# Output of a DFT surrogate for possibly hypothetical materials (not calculations)

Ti32Zn21In3Ga7Cu in Pc by ML-DFT (r2SCAN) → shear elastic modulus 63 GPa
Ca2AlCu in P21/m by ML-DFT (r2SCAN) → shear elastic modulus 16 GPa
HfPd4Au4 in I4/mmm by ML-DFT (r2SCAN) → shear elastic modulus 54 GPa
AuVO4 in P2/c by ML-DFT (r2SCAN) → shear elastic modulus 21 GPa
Y2NiSnSe6 in P21/m by ML-r2SCAN+rVV10 → shear elastic modulus 23 GPa
GdGaB2O6 in C2/c by ML-DFT (r2SCAN) → shear elastic modulus 84 GPa
Rh4B5 in I4/mmm by ML-DFT (r2SCAN) → shear elastic modulus 92 GPa
Al3V8Fe42Ru2 in P63/mmc by ML-DFT (r2SCAN) → shear elastic modulus 79 GPa
Ti6NiC4 in Cmcm by ML-DFT (r2SCAN) → shear elastic modulus 140 GPa
C15H14BrNO3 in P-1 by ML-DFT (r2SCAN) → shear elastic modulus 4.9 GPa
Au4AlSi in P-6m2 by ML-DFT (r2SCAN) → shear elastic modulus 26 GPa
Mo3GaSi5 in I4mm by ML-DFT (r2SCAN) → shear elastic modulus 166 GPa
CrMoSe2S2 in P-6m2 by ML-r2SCAN+rVV10 → shear elastic modulus 30 GPa
Fr4TiSe4 in I-42m by ML-r2SCAN+rVV10 → shear elastic modulus 5 GPa
CoCd12O13 in R-3 by ML-DFT (r2SCAN) → shear elastic modulus 48 GPa
Sc5CCl8 in I4mm by ML-DFT (r2SCAN) → shear elastic modulus 27 GPa
AlTa3(PO4)6 in R3 by ML-r2SCAN+U → shear elastic modulus 50 GPa
SrCaFe6As24Rh2 in P212121 by ML-DFT (r2SCAN) → shear elastic modulus 84 GPa
double perovskite La2CoTiO6 by ML-r2SCAN+U → shear elastic modulus 72 GPa
SrRh2P4 in I4/mmm by ML-DFT (r2SCAN) → shear elastic modulus 54 GPa
YO in Fm-3m by ML-DFT (r2SCAN) → shear elastic modulus 79 GPa
Sr2EuSe3 in P-3m1 by ML-r2SCAN+rVV10 → shear elastic modulus 33 GPa
La4AsS3 in Pm-3m by ML-r2SCAN+rVV10 → shear elastic modulus 46 GPa
ScTa2Sb3MoS12 in Imm2 by ML-DFT (r2SCAN) → shear elastic modulus 23 GPa
Na4Mg in R-3m by ML-r2SCAN+rVV10 → shear elastic modulus 4.6 GPa
Zn3BeAl8O16 in P63mc by ML-DFT (r2SCAN) → shear elastic modulus 114 GPa
Zr15InFe2Co2 in P2/m by ML-DFT (r2SCAN) → shear elastic modulus 39 GPa
InCrSnF6 in P3m1 by ML-r2SCAN+U+rVV10 → shear elastic modulus 14 GPa
VO[BO2(OH)2] in P-1 by ML-r2SCAN+U+rVV10 → shear elastic modulus 27 GPa
Gd3BiO6 in P1 by ML-DFT (r2SCAN) → shear elastic modulus 42 GPa
Ta2MoN5 in P21/c by ML-DFT (r2SCAN) → shear elastic modulus 155 GPa
Nb2MoTe4 in P21/m by ML-r2SCAN+rVV10 → shear elastic modulus 37 GPa